ML estimates for real and hypothetical materials (not first-principles results):

## Ca<sub>2</sub>SrSc<sub>2</sub>O<sub>6</sub>(001) surface (No. 139)
ML-DFT-r2SCAN results
valence band maximum below the vacuum level: 4.68 eV

## CeGdBr5 (P21/m)
ML-r2SCAN+rVV10 results
hole effective mass: 7.3 m_e

## GaAsP (P fraction 0.0625)/In<sub>0.375</sub>Al<sub>0.5625</sub>Ga<sub>0.0625</sub>As<sub>0.125</sub>P<sub>0.875</sub> interface, coherently strained to (001)-oriented GaAs
ML-HSE06+SOC results
remark: this method failed a lab check
valence band offset E<sub>v</sub>(first layer) − E<sub>v</sub>(second layer): 0.68 eV

## orthorhombic Sb<sub>2</sub>Se<sub>3</sub>(100)/α-GaF<sub>3</sub>(01-12) heterojunction
ML-r2SCAN+rVV10 with HSE06 band edges results
valence band offset E<sub>v</sub>(film) − E<sub>v</sub>(substrate): 6.25 eV